# Estimates from a network trained on simulations (not calculations)

When Ag5Hg5F2 (space group R32) is calculated with ML-r2SCAN, the formation energy is -0.4 eV/atom.
We ran ML-r2SCAN on Ni₂Ta₃Ge (space group Fd3̄m, No. 227) and found that its formation energy is -0.3 eV/atom.
We ran ML-r2SCAN on Pt₂NiZn₂AlSc₂ (space group P4mm, No. 99) and found that its formation energy is -0.8 eV/atom.
When CuMn2Se4 (space group P2/m) is calculated with ML-r2SCAN, the formation energy is -0.6 eV/atom.
We ran ML-r2SCAN on Ag₁₂Ni₃SmYb₂ (space group Imm2, No. 44) and found that its formation energy is -0.1 eV/atom.
We ran ML-r2SCAN+rVV10 on Np2Se5 (space group P42/nmc) and found that its formation energy is -1.4 eV/atom.
When SrLi₃₁O₈SeCl₁₅ (space group P4mm, No. 99) is calculated with ML-r2SCAN, the formation energy is -2.1 eV/atom.
When PaAgCaS₄ (space group Imma, No. 74) is calculated with ML-HSE06+D3, the formation energy is -1.6 eV/atom.
We ran ML-r2SCAN on SrCa₂Si₂Ni₆ (space group Fd3̄m, No. 227) and found that its formation energy is -0.3 eV/atom.
We ran ML-r2SCAN+rVV10 on Y3Th15Sc5Te14 (space group P-62c) and found that its formation energy is -1.0 eV/atom.
We ran ML-r2SCAN+rVV10 on Mg3In2S6 (space group R3) and found that its formation energy is -1.2 eV/atom.
We ran ML-r2SCAN+rVV10 on AgCuRu₂Mg₄Sb₄ (space group Pc, No. 7) and found that its formation energy is -0.3 eV/atom.
When Sn2ZrO6 (space group Cmmm) is calculated with ML-r2SCAN, the formation energy is -2.4 eV/atom.
When ZnAuAg₂Ba (space group Imm2, No. 44) is calculated with ML-r2SCAN, the formation energy is -0.3 eV/atom.
We ran ML-r2SCAN+rVV10 on MgRbBr₃ (space group P6₃/mmc, No. 194) and found that its formation energy is -1.9 eV/atom.
When CaInHo₃ (space group Pm3̄m, No. 221) is calculated with ML-r2SCAN, the formation energy is -0.2 eV/atom.
We ran ML-r2SCAN on IrNdSi (space group P2₁3, No. 198) and found that its formation energy is -1.1 eV/atom.
When SbNiAs (space group P6̄m2, No. 187) is calculated with ML-r2SCAN, the formation energy is -0.1 eV/atom.
When AuAg₂K₂ (space group Immm, No. 71) is calculated with ML-r2SCAN+rVV10, the formation energy is -0.1 eV/atom.
When MgY₂Te₄ (space group I4̄2d, No. 122) is calculated with ML-r2SCAN+rVV10, the formation energy is -1.4 eV/atom.
We ran ML-r2SCAN on Bi₂PbO₄ (space group R3̄m, No. 166) and found that its formation energy is -1.2 eV/atom.
When Cu₃Y₇Sr (space group Amm2, No. 38) is calculated with ML-r2SCAN, the formation energy is 0.0 eV/atom.
When HgNi₂Fe₂MnS₆ (space group P1, No. 1) is calculated with ML-r2SCAN, the formation energy is -0.5 eV/atom.
When V6InSi (space group Pm-3) is calculated with ML-r2SCAN, the formation energy is -0.2 eV/atom.